Learned estimates of DFT results for known or invented materials (not calculations):

Task: estimate the ML-r2SCAN shifted to the HSE06 gap result for Ba2LaPuO6 (Fm-3m).
Answer: direct absorption onset at α = 10 μm⁻¹ 4.9 eV

Task: estimate the ML-r2SCAN shifted to the HSE06 gap result for SrZn(CO$_3$)$_2$ (R$\bar{3}$, No. 148).
Answer: direct absorption onset at α = 10 μm⁻¹ 7.4 eV

Q: What does ML-r2SCAN+rVV10 shifted to the HSE06 gap give for KNaSi10O21 (P2/c)?
A: The direct absorption onset at α = 10 μm⁻¹ is 8.7 eV.

Task: estimate the ML-r2SCAN+U shifted to the HSE06 gap result for Bi$_2$MnO$_4$ (P2$_1$/c, No. 14).
Answer: direct absorption onset at α = 10 μm⁻¹ 3.5 eV

Q: What does ML-r2SCAN+U shifted to the HSE06 gap give for NaPdHF6 (I222)?
A: The direct absorption onset at α = 10 μm⁻¹ is 4.5 eV.

Task: estimate the ML-r2SCAN shifted to the HSE06 gap result for YClF$_2$ (Pm$\bar{3}$m, No. 221).
Answer: direct absorption onset at α = 10 μm⁻¹ 7.4 eV

Task: estimate the ML-r2SCAN+rVV10 shifted to the HSE06 gap result for C$_{26}$H$_{18}$F$_6$Hf$_2$O$_2$ (P$\bar{1}$, No. 2).
Answer: direct absorption onset at α = 10 μm⁻¹ 3.8 eV

Task: estimate the ML-r2SCAN+rVV10 shifted to the HSE06 gap result for GaSnAsSe (P3m1, No. 156).
Answer: direct absorption onset at α = 10 μm⁻¹ 2.1 eV